Estimates, from a fitted model

Columns: ML-estimated fundamental gap [electron-volts]; ML-estimated volume per atom [Å³ per atom]
Cs2 F6 Se1: 5.10, 20.4
Ba3 Mn1 O9 Ru2: 0.57, 13.46
Hg0.06Cd0.94Se: 1.48, 28.1
In2 Na2 S6 Sn1: 2.65, 25.5
Rb3P2I9: 2.04, 41.9
Ce0.04TlIn0.96P2Se6: 1.90, 26.6
CsGeAsO5: 4.60, 16.33
Zn0.6Ni0.4F2: 6.68, 11.32
ZnGa2GeSe6: 2.30, 24.5
Br6 Cs2 Re1: 2.07, 34.3
GaAg3P2: 0.71, 18.10
O5 Pd4 Se1 Zr1: 0.75, 13.05
P-1 YTePSe3: 1.52, 27.9
Na5ZrP3: 1.53, 22.9
CsTbZn0.9Hg0.1Se3: 2.45, 30.0
Ag13 P1 S12 Sb2: 1.89, 21.2
Sc1 Se3 Tl1: 1.03, 25.9
Rb0.3Tl0.7Br2: 2.34, 35.0
Pb0.8Ba0.2F2: 5.62, 17.36
P1 Ru1 Se1: 1.10, 16.21
N0.01C0.99: 4.60, 6.12
Cs5 Pd6 Se12 Sm1 Sn1: 1.23, 29.4
GaAs0.99N0.01: 1.31, 22.5
BaCdSe2: 2.29, 29.9